Throughout this document, values are a machine-learned model's estimates of what the named functional would produce, not calculations or measurements. Some random noise has been added.

The ML-r²SCAN value of the segregation energy (minimum dopant energy over interface sites minus its energy within the semiconductor) for the C_Si substitutional defect at the interface of SiGe(100) with an overlayer of YGa6 (remark: an idealized interface) is about -0.1 eV.
If you need the segregation energy (dopant energy at the best interface site minus that inside the semiconductor) for substitutional Be placed at the Au-on-Si(110) interface (remark: an idealized interface), ML-r²SCAN gives -0.9 eV.
The table lists the ML-r²SCAN dopant segregation energy for substitutional Bi on the Si site at the buried interface of YAu-covered Si(110) (remark: an idealized interface) as -1.7 eV.
Here the bulk-to-interface segregation energy for one Co atom in an interstitial position at the interface of YGe on SiGe(110) (remark: an idealized interface) is given by ML-r²SCAN as -1.8 eV.
In the ML-r²SCAN description of PdSi (MnP type) on Ge(100) with C on the Ge sublattice at the interface (remark: an idealized interface), the best-site segregation energy (interface minus semiconductor interior) is -0.4 eV.
According to ML-r²SCAN, the interfacial dopant segregation energy for an interstitial Al atom at the junction of HfGe2 (C49) and Si(110) (remark: an idealized interface) equals -2.24 eV.
Within the ML-r²SCAN approximation, the interfacial dopant segregation energy for the P_Ge substitutional defect in the interfacial region of Tl (hcp)/Ge(110) (remark: an idealized interface) takes the value -1.20 eV.
Result for the B-on-Ge substitution where NiSi meets Ge(100) (remark: an idealized interface), ML-r²SCAN level, interfacial segregation energy: -0.5 eV.
The predicted dopant segregation energy (positive if the dopant prefers the semiconductor interior to every interface site) for an extra Au atom between lattice sites located at the Si(100)/Cu boundary (remark: an idealized interface), using ML-r²SCAN, is -2.52 eV.
Next is the Pt3Si (cementite type)/Ge(100) heterointerface hosting an extra B atom between lattice sites (remark: an idealized interface), where ML-r²SCAN puts the solute segregation energy (energy with the dopant at its preferred interface site less that with it in the semiconductor) at -3.74 eV.
For Al on the Si sublattice where TiPdGe meets Si(100) (remark: an idealized interface), the dopant segregation energy (best interface site relative to the semiconductor interior, negative if the interface is preferred) at the ML-r²SCAN level of theory is about -1.3 eV.
